Output of a DFT surrogate for known or invented materials (not calculations).

Within ML-r2SCAN+rVV10, the Sn(101)/ML SnSe junction is found to have an energy per unit area to separate the interface into unrelaxed slabs of 0.54 J m⁻².
Within ML-r2SCAN+rVV10, the Sb(01-12)/ML MoSi2N4 junction is found to have an energy per unit area to separate the interface into unrelaxed slabs of 0.31 J m⁻².
the Ti(0001)/ML PtSe2 junction was studied in ML-r2SCAN+rVV10, where its energy per unit area to separate the interface into unrelaxed slabs equals 3.93 J m⁻².
the In(001)/ML WSSe (S side down) junction was studied in ML-r2SCAN+rVV10, where its energy per unit area to separate the interface into unrelaxed slabs equals 0.39 J m⁻².
the Ag(111)/ML PdS2 junction was studied in ML-r2SCAN+rVV10, where its energy per unit area to separate the interface into unrelaxed slabs equals 0.78 J m⁻².
the TiS2/ML BiOCl junction was studied in ML-r2SCAN+rVV10, where its energy per unit area to separate the interface into unrelaxed slabs equals 0.22 J m⁻².
monolayer α-In2Se3 (tetrahedral In down) on Pd(111) was studied in ML-r2SCAN+rVV10, where its energy per unit area to separate the interface into unrelaxed slabs equals 1.19 J m⁻².
Within ML-r2SCAN+rVV10, the TiN(110)/ML Sb2Te3 junction is found to have an energy per unit area to separate the interface into unrelaxed slabs of 1.62 J m⁻².
Within ML-r2SCAN+rVV10, the NiAl(110)/ML PtS2 junction is found to have an energy per unit area to separate the interface into unrelaxed slabs of 1.35 J m⁻².
Within ML-r2SCAN+rVV10, the Rh(110)/ML ZrS2 junction is found to have an energy per unit area to separate the interface into unrelaxed slabs of 2.37 J m⁻².
the graphite/ML phosphorene junction was studied in ML-r2SCAN+rVV10, where its energy per unit area to separate the interface into unrelaxed slabs equals 0.34 J m⁻².
the 1T-TaS2/ML MoSi2N4 junction was studied in ML-r2SCAN+rVV10, where its energy per unit area to separate the interface into unrelaxed slabs equals 0.31 J m⁻².
the Mg(0001)/ML Bi2Te3 junction was studied in ML-r2SCAN+rVV10, where its energy per unit area to separate the interface into unrelaxed slabs equals 0.68 J m⁻².
the Au(111)/ML SnSe junction was studied in ML-r2SCAN+rVV10, where its energy per unit area to separate the interface into unrelaxed slabs equals 0.89 J m⁻².
monolayer ZrS2 on Rh(111) was studied in ML-r2SCAN+rVV10, where its energy per unit area to separate the interface into unrelaxed slabs equals 1.92 J m⁻².
the CoSi2(110)/ML antimonene junction was studied in ML-r2SCAN+rVV10, where its energy per unit area to separate the interface into unrelaxed slabs equals 1.36 J m⁻².
Within ML-r2SCAN+rVV10, the Sb(0001)/ML WS2 junction is found to have an energy per unit area to separate the interface into unrelaxed slabs of 0.25 J m⁻².
Within ML-r2SCAN+rVV10, the Ru(10-11)/ML BiOBr junction is found to have an energy per unit area to separate the interface into unrelaxed slabs of 0.65 J m⁻².
Within ML-r2SCAN+rVV10, the Y(10-10)/ML PbI2 junction is found to have an energy per unit area to separate the interface into unrelaxed slabs of 3.29 J m⁻².
the TiC(100)/ML MoSi2N4 junction was studied in ML-r2SCAN+rVV10, where its energy per unit area to separate the interface into unrelaxed slabs equals 0.39 J m⁻².
the HfTe2/ML arsenene junction was studied in ML-r2SCAN+rVV10, where its energy per unit area to separate the interface into unrelaxed slabs equals 0.22 J m⁻².
the TiS2/ML GaSe junction was studied in ML-r2SCAN+rVV10, where its energy per unit area to separate the interface into unrelaxed slabs equals 0.25 J m⁻².
the Nb2CS2/ML HfSe2 junction was studied in ML-r2SCAN+rVV10, where its energy per unit area to separate the interface into unrelaxed slabs equals 0.28 J m⁻².
monolayer PdSe2 on VN(100) was studied in ML-r2SCAN+rVV10, where its energy per unit area to separate the interface into unrelaxed slabs equals 0.94 J m⁻².
Within ML-r2SCAN+rVV10, the TaN(110)/ML WSi2N4 junction is found to have an energy per unit area to separate the interface into unrelaxed slabs of 1.11 J m⁻².
Within ML-r2SCAN+rVV10, the ZrSiTe/ML GaSe junction is found to have an energy per unit area to separate the interface into unrelaxed slabs of 0.25 J m⁻².
the Cu(111)/ML HfSe2 junction was studied in ML-r2SCAN+rVV10, where its energy per unit area to separate the interface into unrelaxed slabs equals 0.88 J m⁻².
Within ML-r2SCAN+rVV10, the Nb(100)/ML WSi2N4 junction is found to have an energy per unit area to separate the interface into unrelaxed slabs of 0.79 J m⁻².
monolayer GaSe on Bi(0001) was studied in ML-r2SCAN+rVV10, where its energy per unit area to separate the interface into unrelaxed slabs equals 0.23 J m⁻².
the PtTe/ML ZrNCl junction was studied in ML-r2SCAN+rVV10, where its energy per unit area to separate the interface into unrelaxed slabs equals 0.23 J m⁻².
the Rh(111)/ML MoTe2 junction was studied in ML-r2SCAN+rVV10, where its energy per unit area to separate the interface into unrelaxed slabs equals 1.68 J m⁻².
the Cu(110)/ML SnS junction was studied in ML-r2SCAN+rVV10, where its energy per unit area to separate the interface into unrelaxed slabs equals 1.42 J m⁻².